{"formula": "Ga2TeS2", "sg": "Cc", "case": "N on Te's site", "xc": "ML-r2SCAN+rVV10 with HSE06 band edges", "remark": "further charges may be stable", "(0/1-) CTL above the VBM [eV]": 0.25}
{"formula": "MgCdTe2", "sg": "Pm", "case": "Mg vacancy", "xc": "ML-r2SCAN with HSE06 band edges", "remark": "further charges may be stable", "(0/1-) CTL above the VBM [eV]": 0.71}
{"formula": "tetragonal SrBi2O2F4", "sg": "I4/mmm", "case": "fluorine interstitial (F_i)", "xc": "ML-r2SCAN+rVV10 with HSE06 band edges", "remark": "further charges may be stable", "(0/1-) CTL above the VBM [eV]": 0.73}
{"formula": "MgZnSe2", "sg": "Cm", "case": "Se vacancy", "xc": "ML-r2SCAN+rVV10 with HSE06 band edges", "remark": "further charges may be stable", "(0/1-) CTL above the VBM [eV]": 2.78}
{"formula": "triclinic Ag2SiS3", "sg": "P-1", "case": "barium-on-silver substitution (BaAg)", "xc": "ML-hybrid DFT (HSE06)", "remark": "further charges may be stable", "(0/1-) CTL above the VBM [eV]": 2.37}
{"formula": "cubic BaSe (barium selenide)", "sg": "Fm-3m", "case": "chromium-on-selenium substitution (CrSe)", "xc": "ML-DD-RSH-CAM", "remark": "further charges may be stable", "(0/1-) CTL above the VBM [eV]": 2.70}
{"formula": "hexagonal SrNaSb", "sg": "P6_3/mmc", "case": "sodium-on-strontium antisite defect (NaSr)", "xc": "ML-r2SCAN with HSE06 band edges", "remark": "further charges may be stable", "(0/1-) CTL above the VBM [eV]": 0.03}
{"formula": "triclinic Rb3GePSe7", "sg": "P-1", "case": "bromine-on-selenium substitution (BrSe)", "xc": "ML-r2SCAN+rVV10 with HSE06 band edges", "remark": "further charges may be stable", "(0/1-) CTL above the VBM [eV]": 1.32}